ML estimates for possibly hypothetical materials (not simulated directly).

EuGe2As2 (R-3m, No. 166), (01-12) slab
functional: ML-r2SCAN+rVV10
E_surf: 0.68 J/m²